Tb2HfS5 (space group Pnma)
functional: ML-HSE06 hybrid DFT
remark: 4f levels left out
estimated minimum direct band gap with spin-orbit coupling: 1.95 eV

MgCuPtH6 (space group C2)
functional: ML-HSE06 hybrid DFT
estimated minimum direct band gap with spin-orbit coupling: 2.16 eV

Sr2La3AlPd2Se8 (space group Cmc21)
functional: ML-r2SCAN+rVV10
estimated minimum direct band gap with spin-orbit coupling: 0.98 eV

mercury thiogallate (HgGa2S4) (space group I-4)
functional: ML-HSE06 hybrid DFT
estimated minimum direct band gap with spin-orbit coupling: 2.66 eV

La9GeBi3S21 (space group Cmc21)
functional: ML-HSE06 hybrid DFT
estimated minimum direct band gap with spin-orbit coupling: 1.95 eV

KCsAg2Br4 (space group I222)
functional: ML-HSE06 hybrid DFT
estimated minimum direct band gap with spin-orbit coupling: 3.44 eV

Pb15MnS48 (space group P1)
functional: ML-HSE06 hybrid DFT
estimated minimum direct band gap with spin-orbit coupling: 0.90 eV

InSiS (space group R-3m)
functional: ML-r2SCAN+rVV10
estimated minimum direct band gap with spin-orbit coupling: 1.01 eV

KUTaTe6 (space group P312)
functional: ML-r2SCAN+rVV10
estimated minimum direct band gap with spin-orbit coupling: 0.30 eV

Sr3Sc2Sb4 (space group C2/m)
functional: ML-r2SCAN+rVV10
estimated minimum direct band gap with spin-orbit coupling: 0.41 eV

CsNi3FeO8 (space group R-3m)
functional: ML-r2SCAN+U
estimated minimum direct band gap with spin-orbit coupling: 1.10 eV

SbPoBr (space group P63mc)
functional: ML-r2SCAN+rVV10
estimated minimum direct band gap with spin-orbit coupling: 0.20 eV

CsTiO(PO4) (space group Pna21)
functional: ML-HSE06 hybrid DFT
estimated minimum direct band gap with spin-orbit coupling: 4.78 eV

K4CdBr6 (space group R-3c)
functional: ML-HSE06 hybrid DFT
estimated minimum direct band gap with spin-orbit coupling: 4.48 eV

AgBSe4 (space group C2/c)
functional: ML-HSE06 hybrid DFT
estimated minimum direct band gap with spin-orbit coupling: 1.54 eV

strontium indate (SrIn2O4) (space group Cccm)
functional: ML-HSE06 hybrid DFT
estimated minimum direct band gap with spin-orbit coupling: 3.29 eV

Ba2Ag2US6 (space group C2/m)
functional: ML-r2SCAN+rVV10
estimated minimum direct band gap with spin-orbit coupling: 0.48 eV

ScWN3 (space group C2/c)
functional: ML-r2SCAN meta-GGA
estimated minimum direct band gap with spin-orbit coupling: 2.38 eV

C12H10I3N2Sb (space group P-1)
functional: ML-r2SCAN+rVV10
estimated minimum direct band gap with spin-orbit coupling: 1.73 eV

P4N2O11 (space group P21/c)
functional: ML-HSE06 hybrid DFT
estimated minimum direct band gap with spin-orbit coupling: 4.80 eV

Ba3In2P4 (space group C2/c)
functional: ML-HSE06 hybrid DFT
estimated minimum direct band gap with spin-orbit coupling: 1.82 eV

beta-zirconium oxide phosphate
functional: ML-r2SCAN meta-GGA
estimated minimum direct band gap with spin-orbit coupling: 4.92 eV

BaGdCuTe2Se (space group Pbcm)
functional: ML-r2SCAN+rVV10
estimated minimum direct band gap with spin-orbit coupling: 0.76 eV

Rb2Tm2SnO6 (space group C2/m)
functional: ML-HSE06 hybrid DFT
remark: 4f levels left out
estimated minimum direct band gap with spin-orbit coupling: 5.04 eV